Machine-learning estimates, not calculations

- GeAsSe(001)/AgTcO4(001): surrogate r2SCAN+rVV10 work of separation 0.35 J/m²
- NaTmS2(10-14)/LaTaO4(100): surrogate r2SCAN+rVV10 work of separation 1.02 J/m²
- P21/c Pd7Se2(10-1) on Cmcm InPO4(011): surrogate r2SCAN+rVV10 (remark: this method failed a lab check: work of separation) work of separation 1.18 J/m²
- tetragonal GeO2(110)/B6As(10-11): surrogate r2SCAN+rVV10 work of separation 1.77 J/m²
- Im-3 CoSb3(110) on F-43m BN(110): surrogate r2SCAN+rVV10 work of separation 0.92 J/m²
- TiW(100) [bcc (100)]/LaP(100): surrogate r2SCAN+rVV10 (remark: this method failed a lab check: work of separation) work of separation 2.71 J/m²
- Nb(110)/Pt2Ge3(201): surrogate r2SCAN+rVV10 work of separation 3.72 J/m²
- TiB2(0001)/ThN(100): surrogate r2SCAN+rVV10 work of separation 3.61 J/m²